# ML estimates for real and hypothetical materials (not calculations)

BeZn<sub>3</sub>S<sub>4</sub> (Pm, #6) | ML-r2SCAN | size of hydrostatic d 0.32 pC/N
Tl2MgGeS4 (Pmn21) | ML-r2SCAN | size of hydrostatic d 1.73 pC/N
Fe<sub>3</sub>ZnSe<sub>4</sub> (P-43m, #215) | ML-r2SCAN | size of hydrostatic d 0.08 pC/N
Cu<sub>6</sub>Hg<sub>5</sub>BiAs<sub>4</sub>S<sub>13</sub> (P1, #1) | ML-r2SCAN | size of hydrostatic d 5.70 pC/N
ordered MgCu<sub>2</sub>Sn<sub>0.5</sub>Ge<sub>0.5</sub>S<sub>4</sub> (I-4, #82) | ML-r2SCAN+rVV10 and r2SCAN | size of hydrostatic d 0.05 pC/N
BaCa3Si2 (Pmc21) | ML-r2SCAN | size of hydrostatic d 1.66 pC/N
Ca<sub>3</sub>Al<sub>3</sub>SbSi<sub>2</sub>O<sub>14</sub> (P321, #150) | ML-r2SCAN | size of hydrostatic d 0.00 pC/N
PbSnAsP (I2<sub>1</sub>2<sub>1</sub>2<sub>1</sub>, #24) | ML-r2SCAN | size of hydrostatic d 0.22 pC/N
MgZn<sub>2</sub>Se<sub>3</sub> (Imm2, #44) | ML-r2SCAN | size of hydrostatic d 0.09 pC/N
NiMn2O3 (Cc) | ML-r2SCAN | size of hydrostatic d 0.49 pC/N
CsBe2(BO3)F2 (R32) | ML-r2SCAN | size of hydrostatic d 0.00 pC/N
SrCdB<sub>2</sub>O<sub>5</sub> (C2, #5) | ML-r2SCAN | size of hydrostatic d 2.70 pC/N
Ca<sub>2</sub>ZnAsP (Cmc2<sub>1</sub>, #36) | ML-r2SCAN+rVV10 and r2SCAN | size of hydrostatic d 4.84 pC/N
Ca2ZnCrN4 (I-42m) | ML-r2SCAN | size of hydrostatic d 0.23 pC/N
Rb<sub>4</sub>CdSi<sub>2</sub>S<sub>7</sub> (Cc, #9) | ML-r2SCAN | size of hydrostatic d 2.57 pC/N
Mg2Ge2As3P (C2) | ML-r2SCAN | size of hydrostatic d 0.21 pC/N